# Learned estimates of DFT results for known or invented materials (not simulated directly)

With ML-r2SCAN+rVV10, we obtain for two-layer CdC<sub>3</sub>H<sub>3</sub>O<sub>3</sub> (remark: this method failed a lab check) a work of separation of 0.40 J m-2.

With ML-r2SCAN+rVV10, we obtain for bilayer PdS2 (remark: this method failed a lab check) a work of separation of 0.40 J m-2.